Values estimated by a neural network for possibly hypothetical materials

ML-r2SCAN+rVV10 run on ordered Al0.75Ga0.25Cu2Te3 (Cc) finished: formation energy = -0.3 eV per atom
ML-LDA run on Mn2Co2Ni7P2 (Cmmm) finished: formation energy = -0.3 eV per atom
ML-r²SCAN run on Y11Co4Mo9 (Cmmm) finished: formation energy = 0.1 eV per atom
ML-r²SCAN run on Ti6Ru7Ga16 (Fm-3m) finished: formation energy = -0.4 eV per atom
ML-HSE06 run on Rb3P4OBr2Cl4F7 (P1) finished: formation energy = -1.9 eV per atom
ML-r²SCAN run on Si(PO4)F (Pnma) finished: formation energy = -2.7 eV per atom
ML-r²SCAN run on Ba7In2P2 (Cmmm) finished: formation energy = -0.7 eV per atom
ML-r²SCAN run on Ca5Zn4 (C2/m) finished: formation energy = -0.2 eV per atom